# Machine-learning estimates for possibly hypothetical materials

[ML-r²SCAN+rVV10 with HSE06 band edges] tetragonal ordered Sn0.0625Si0.9375S2 (I-4, tetragonal), Sn_S defect, in the growth that favours it most (remark: further charges may be stable): energy of formation for net charge 0 with the electron chemical potential at the VBM = 2.39 eV
[ML-r²SCAN+rVV10 with HSE06 band edges] Rb3BSe3 (P21/m), Se on B's site, in the growth that favours it most (remark: further charges may be stable): energy of formation for net charge 0 with the electron chemical potential at the VBM = 0.79 eV